Properties predicted by machine learning for materials that may not exist (not calculations):

When Ba7SmZnO5 (space group Imm2) is calculated with ML-r2SCAN+rVV10, the shear modulus is 13.2 GPa.

We ran ML-DFT-r2SCAN on CuRhSn2Ge (space group #107) and found that its shear modulus is 36.7 GPa.

We ran ML-DFT-r2SCAN on BaAgYSe2O (space group #63) and found that its shear modulus is 33.2 GPa.

We ran ML-DFT-r2SCAN on VCr3Ge4 (space group P-4m2) and found that its shear modulus is 72 GPa.